BaPaMoO6 [P-31c] by ML-r²SCAN+U, with HSE06's ε∞ -> static dielectric constant 24.2
MgHgTe2 [P3m1] by ML-r²SCAN and r²SCAN+rVV10 -> static dielectric constant 13.2
Ba₂HfS₄ [I4/mmm] by ML-r2SCAN meta-GGA -> static dielectric constant 31.6
MgZn₂CdO₆ [R3] by ML-r2SCAN meta-GGA -> static dielectric constant 12.5